Rough figures, taken from calculations and perturbed at random

{"compound": "zincblende zinc sulphide", "system": "germanium diffusing interstitially, doubly positive", "method": "approximate DFT-r2SCAN", "remark": "The lowest form's or the saddle's largest moves, in the smaller cell and then in HSE06, add up to over 0.8 Å, so HSE06's value is less sure", "migration barrier (in all three dimensions) [eV]": 0.19}
{"compound": "zincblende gallium phosphide", "system": "germanium diffusing interstitially, net charge 0", "method": "approximate DFT-r2SCAN", "migration barrier (in all three dimensions) [eV]": 0.82}
{"compound": "monoclinic hafnia", "system": "arsenic diffusing interstitially, triply positive", "method": "approximate DFT-r2SCAN", "migration barrier (along [1 0 1]) [eV]": 3.19}
{"compound": "La2O3", "space_group": "P-3m1", "system": "F migration by the vacancy mechanism, hexagonal, on O's site, paired with a vacancy of O, charge +3", "method": "approximate DFT-HSE06", "remark": "The guest and the vacancy have formal charges of one sign, so they may repel, and be kept together only by the definition", "migration barrier (within the (0 0 1) plane) [eV]": 0.64}